Values estimated by a neural network for possibly hypothetical materials (not first-principles results)

ML-r2SCAN+rVV10 gives VTe4P2Se2 in C2/c a predicted band gap of 0.35 eV.
ML-DFT (r2SCAN) gives La4YMo2Ge4 in Amm2 a predicted band gap of 0.00 eV.